Estimates from a network trained on simulations:

Y3Co8Cu (space group R3m); ML-r²SCAN; volume scaling exponent of the magnetic moment 0.9
V5Ag4Cr (space group P4/mmm); ML-r²SCAN; volume scaling exponent of the magnetic moment 2.5
HfNbSeFe (space group I4/mmm); ML-r²SCAN; volume scaling exponent of the magnetic moment 1.7
CrN(AsN4) (space group P21/c); ML-r²SCAN+U+rVV10; volume scaling exponent of the magnetic moment 0.3
CoLu2TiO6 (space group R3); ML-r²SCAN+U; volume scaling exponent of the magnetic moment 0.0
La2Co2Ge2C (space group C2/m); ML-r²SCAN; volume scaling exponent of the magnetic moment 3.2
Ag2MnCuTe4 (space group I-4); ML-r²SCAN+rVV10; volume scaling exponent of the magnetic moment 0.6
Y6MnAs2 (space group P-62m); ML-r²SCAN; volume scaling exponent of the magnetic moment 0.7